Machine-learning estimates, not calculations

| formula | space group | case | theory | result |
|---|---|---|---|---|
| ZnS | F-43m | mobile interstitial Pd carrying total charge +2, zinc-blende | ML-estimated r2SCAN | migration barrier 0.76 eV |
| θ-Al2O3 | - | Ta_int [+2] | estimated r2SCAN | activation energy for migration 1.58 eV |
| SiC | - | +1 state of vacancy-mediated Cu_C (V_C partner), 4H | surrogate r2SCAN | activation energy for migration 3.89 eV |
| WSe2 | P63/mmc | migration of interstitial ruthenium, bulk 2H, charge 0 | ML-predicted HSE06 | migration barrier 1.43 eV |